Output of a DFT surrogate

Compound  Space group  Method  Shear modulus [GPa]
ZnGaSn  F-43m, No. 216  ML-r²SCAN  10
Pt2AuB2  I4/mmm  ML-r²SCAN  59
Pd2Cu2Ag3  Cmmm  ML-r²SCAN  41
Cs<sub>2</sub>Ti<sub>5</sub>O<sub>11</sub> (cesium pentatitanate)  C2/m, No. 12  ML-r2SCAN+U  41